1. scandium indium boride (Sc2InB2) [No. 65], (131) slab: ML-r2SCAN surface energy 1.60 J/m2
2. Sn2Sb2O7 [No. 14]: ML-HSE06 electronic permittivity 4.30
3. CaZr4CuP6O25 [No. 14]: ML-r2SCAN electron effective mass 25.9 m_e
4. lanthanum nitride (La4N5) [No. 55], La diffusion via vacancies, path: the easiest: ML-r²SCAN on a learned potential's paths migration barrier 1.44 eV
5. titanium rhodium iridium arsenide (Ti2RhIrAs2) [No. 6], C dopant on an As site: ML-HSE06 (remark: further charges may be stable) transition level above valence band (0/-1) 0.31 eV
6. silicon yttrium oxynitride glass (Si0.67Y0.33O1.117N0.479): an ML model of a learned potential density 3.57 g/cm³
7. potassium bismuth scandium sulfide (K3Bi2ScS6) [No. 12]: ML-r²SCAN+rVV10 estimated band gap 2.33 eV
8. Tm9ON6F5 [No. 8]: ML-r2SCAN (remark: 4f levels left out) estimated band gap 0.00 eV
9. bilayer CoNiS4: ML-r²SCAN+rVV10 (remark: this method failed a lab check) work of separation 0.791 J/m²
10. Ho4Ga2Sb4N3 [No. 127]: ML-r²SCAN+rVV10 formation energy -1.13 eV/atom
11. Mg4C2SbTe [No. 187]: ML-r2SCAN estimated band gap 0.00 eV
12. amorphous La96Zr4 oxynitride with 54% N: ML-r²SCAN with HSE06's shift (remark: a learned potential made the glass; this method failed a lab check) estimated Tauc gap 2.60 eV